Properties predicted by machine learning for materials that may not exist (not first-principles results)

Formula; Space group; Method; Plasma frequency ωp [eV]
Fe₂Sb₉; P2₁/c, monoclinic; ML-r2SCAN meta-GGA; 1.40
BaNi₂Sb₂; C2/m, monoclinic; ML-r2SCAN meta-GGA; 3.69